Rh3Ir7 (space group C2/m) by ML-DFT (r2SCAN) -> reflectance (λ = 550 nm) 78.0 %
LiScTl7GaCoSb9 (space group P2_1, monoclinic), evaluated at temperature T = 300 K by ML-r2SCAN+rVV10 -> lattice thermal conductivity (kL) 0.47 W/m-K
CaIrGa (space group P4/nmm, tetragonal) by ML-DFT (r2SCAN) -> wavelength of the reflectance dip 445 nm
Ca2Ag (space group I4/mmm, tetragonal) by ML-DFT (r2SCAN) -> universal anisotropic index 0.34